- rhodium (001)/monoclinic tungsten trioxide-type tungsten trioxide (−101) interface: ML-r2SCAN+rVV10 with HSE06 band edges Schottky barrier to the conduction band 0.06 eV
- Au(111) on K-ended KMgF3(001) (cubic perovskite structure): ML-r2SCAN+rVV10 with HSE06 band edges Schottky barrier to the conduction band 6.06 eV
- ruthenium (0001)/La-terminated X1 oxyorthosilicate-type lanthanum oxyorthosilicate (010) interface: ML-r2SCAN+rVV10 with HSE06 band edges Schottky barrier to the conduction band 2.50 eV
- gold (001)/rutile-type tin dioxide (110) interface: ML-r2SCAN+rVV10 with HSE06 band edges Schottky barrier to the conduction band -0.04 eV